These calculated values have been blurred a little, so none is exact.

Our approximate HSE06 estimate of the binding energy (positive if they attract) (between neutral defects) for a complex of Si replacing Ga and N replacing P (SiGa–NP) in zinc-blende gallium monophosphide is 0.5 eV.
Within approximate HSE06, the binding energy (positive if they attract) (between neutral defects) for a complex of N replacing O and Al replacing Hf (NO–AlHf) in polar orthorhombic hafnium(IV) oxide (Pca21) comes to 1.7 eV.
Turning to Hf on In's site next to Sn on In's site in InGaZnO4 (P2/m, an ordered alloy), the approximate HSE06 binding energy (positive if they attract) (between neutral defects) amounts to 0.02 eV.
The short answer is that the approximate HSE06 binding energy (positive if they attract) (between neutral defects) for a complex of interstitial H and F replacing O (H_i–F_O) in antiferrodistortive strontium titanium trioxide (remark: sensitive to the host's soft mode; the perfect host can distort, which the reference lacks) is about 0.15 eV.
Based on approximate HSE06, the binding energy (positive if they attract) (between neutral defects) for a complex of the In vacancy and Li replacing Zn (VIn–LiZn) in indium gallium zinc oxide (P2/m, compositionally ordered alloy) (remark: Li_Zn–v_In(0) can rearrange into a lower defect; the host may rearrange around Li_Zn–v_In(0); Li_Zn–v_In can rearrange into a lower defect; the host may rearrange around v_In(0)) is estimated at 0.8 eV.
What does approximate HSE06 give for the binding energy (positive if they attract) (between neutral defects) of Al on Si's site next to P on C's site in 4H-SiC (P63mc)? 3.68 eV.
The approximate HSE06 result for the binding energy (positive if they attract) (between neutral defects) of a complex of a substitutional S dopant and a substitutional N dopant (SGe–NGe) in diamond-cubic germanium (Fd-3m) is 2.4 eV.
For the binding energy (positive if they attract) (between neutral defects) for a complex of interstitial O and S replacing O (O_i–S_O) in alpha-quartz silicon(IV) oxide (P3221), the approximate HSE06 value is 2.61 eV.
For the binding energy (positive if they attract) (between neutral defects) of a complex of interstitial H and the O vacancy (H_i–V_O) in zirconium(IV) silicate (I41/amd), approximate HSE06 yields about 1.86 eV.
Method: approximate HSE06; property: binding energy (positive if they attract) (between neutral defects); structure: a complex of Si replacing Al and Mg replacing Al (SiAl–MgAl) in alpha-aluminum(III) oxide (R-3c); value: 7.44 eV.
Here the binding energy (positive if they attract) (between neutral defects) for a complex of Ge replacing Si and B replacing Si (GeSi–BSi) in β-trisilicon tetranitride is given by approximate HSE06 as about 0.47 eV.
If you need the binding energy (positive if they attract) (between neutral defects) for a complex of interstitial F and C replacing N (F_i–C_N) in wurtzite gallium mononitride (remark: C_N–F_i can rearrange into a lower defect; F_i can rearrange into a lower defect), approximate HSE06 gives 2.0 eV.
Next is Ga on Hf's site next to La on Hf's site in HfZrO4 (Pc, an ordered alloy) (remark: the host may rearrange around Ga_Hf–La_Hf(0)), where approximate HSE06 puts the binding energy (positive if they attract) (between neutral defects) at about 1.15 eV.
Entry for a complex of W replacing Hf and Ca replacing Hf (WHf–CaHf) in monoclinic hafnium(IV) oxide (remark: the host may rearrange around Ca_Hf(0)): approximate HSE06 binding energy (positive if they attract) (between neutral defects) = about 4.90 eV.
If approximate HSE06 is used for Cl on O's site next to Sr on Zr's site in monoclinic ZrO2 (P21/c) (remark: the host may rearrange around Sr_Zr(0)), the resulting binding energy (positive if they attract) (between neutral defects) is about 4.00 eV.
Result for a complex of a substitutional S dopant and a substitutional B dopant (SSi–BSi) in elemental silicon-I, approximate HSE06 level, binding energy (positive if they attract) (between neutral defects): 1.26 eV.
